Estimated by a model fitted to DFT

Within ML-estimated r2SCAN+rVV10, Pnma PtSi(011) on Fm-3m Cu(100) is found to have a work of separation of 2.71 J/m².

Within ML-estimated r2SCAN+rVV10, Cu(100) on a LaRh2(110) substrate is found to have a work of separation of 3.13 J/m².

Ni3S2(10-11) on a TiRu(110) substrate was studied in ML-estimated r2SCAN+rVV10, where its work of separation equals 3.02 J/m².

Bi(0001) on a BaO2(001) substrate was studied in ML-estimated r2SCAN+rVV10 (remark: this method failed a lab check: work of separation), where its work of separation equals 0.36 J/m².

Na(111) on a FeAs2(001) substrate was studied in ML-estimated r2SCAN+rVV10 (remark: this method failed a lab check: work of separation), where its work of separation equals 1.45 J/m².

Fm-3m VN(100) on F-43m CuI(110) was studied in ML-estimated r2SCAN+rVV10 (remark: this method failed a lab check: work of separation), where its work of separation equals 0.56 J/m².

Within ML-estimated r2SCAN+rVV10, hexagonal YSi2(10-11) on a LiRhO2(10-14) substrate (remark: this method failed a lab check: work of separation) is found to have a work of separation of 2.15 J/m².

Within ML-estimated r2SCAN+rVV10, Ni(001) deposited on CeO2(110) (remark: this method failed a lab check: a work of adhesion's change between two substrates) is found to have a work of separation of 1.93 J/m².

Hf3Si2(111) on a Mo(110) substrate was studied in ML-estimated r2SCAN+rVV10, where its work of separation equals 4.45 J/m².

FePt(001) on a Pt(110) substrate was studied in ML-estimated r2SCAN+rVV10, where its work of separation equals 5.67 J/m².

Within ML-estimated r2SCAN+rVV10, Ag(001) deposited on ZnF2(100) (remark: this method has passed no lab check, and failed one on pairs that react) is found to have a work of separation of 0.48 J/m².

Within ML-estimated r2SCAN+rVV10, MgV2O6(001) on an AgCuS(001) substrate is found to have a work of separation of 0.62 J/m².

Within ML-estimated r2SCAN+rVV10, Fm-3m Pd(110) on Pnma Rb2ZnCl4(010) (remark: this method failed a lab check: work of separation) is found to have a work of separation of 0.58 J/m².

Within ML-estimated r2SCAN+rVV10, MgAu(110) on a CuInS2(110) substrate (remark: this method failed a lab check: work of separation) is found to have a work of separation of 1.1 J/m².

Ir(111) on a cubic ZnS(110) substrate was studied in ML-estimated r2SCAN+rVV10 (remark: this method failed a lab check: work of separation), where its work of separation equals 1.71 J/m².

Within ML-estimated r2SCAN+rVV10, cubic CdS(110) on a Ba3TiS5(001) substrate is found to have a work of separation of 0.68 J/m².

Within ML-estimated r2SCAN+rVV10, ZrRu(110) on an AlN(10-10) substrate (remark: this method failed a lab check: work of separation) is found to have a work of separation of 2.59 J/m².

PtTe(0001) on a CuGaSe2(101) substrate was studied in ML-estimated r2SCAN+rVV10 (remark: this method failed a lab check: work of separation), where its work of separation equals 0.42 J/m².

Within ML-estimated r2SCAN+rVV10, TiW(110) [bcc (110)] on an Ir2Si(001) substrate is found to have a work of separation of 4.93 J/m².

P63/mmc Hf(10-11) on I4/mcm Mo5Ge3(110) was studied in ML-estimated r2SCAN+rVV10, where its work of separation equals 4 J/m².

Ir2Si(001) on a Zr2Ni(211) substrate was studied in ML-estimated r2SCAN+rVV10, where its work of separation equals 4.99 J/m².

TiH2(101) on a Sr3V2O8(01-12) substrate was studied in ML-estimated r2SCAN+rVV10 (remark: this method failed a lab check: work of separation), where its work of separation equals 0.88 J/m².

Within ML-estimated r2SCAN+rVV10, W2C(101) on a NiS(11-20) substrate is found to have a work of separation of 3.11 J/m².

TaRuSb(110) on a MgSe2(100) substrate was studied in ML-estimated r2SCAN+rVV10, where its work of separation equals 1.98 J/m².

Within ML-estimated r2SCAN+rVV10, TiAl(101) on a PtGe(011) substrate is found to have a work of separation of 2.7 J/m².

TbHg(110) on a Cu(111) substrate was studied in ML-estimated r2SCAN+rVV10, where its work of separation equals 2.59 J/m².

NiMnSb(111) on a CoSi2(111) substrate was studied in ML-estimated r2SCAN+rVV10, where its work of separation equals 3.1 J/m².

Within ML-estimated r2SCAN+rVV10, P63mc ZnO(0001)B on R-3m YOF(0001) is found to have a work of separation of 0.97 J/m².

Within ML-estimated r2SCAN+rVV10, P63/mmc Cr2AlC(0001) on Fm-3m Cs2PbCl6(111) (remark: this method failed a lab check: work of separation) is found to have a work of separation of 2.1 J/m².

Within ML-estimated r2SCAN+rVV10, Na2PtO2(011) on an YFeO3(100) substrate is found to have a work of separation of 1.32 J/m².

Within ML-estimated r2SCAN+rVV10, Fm-3m NiSi2(111) on C2/m MnPS3(001) (remark: this method failed a lab check: work of separation) is found to have a work of separation of 0.35 J/m².

Within ML-estimated r2SCAN+rVV10, PtSi(101) on a Hf5Al3N(10-10) substrate is found to have a work of separation of 3.43 J/m².